Machine-learning estimates for possibly hypothetical materials (not calculations):

Calculations on Ba8In35SnGe21Ir (space group Pmma) with ML-r²SCAN yield a G of 27.8 GPa.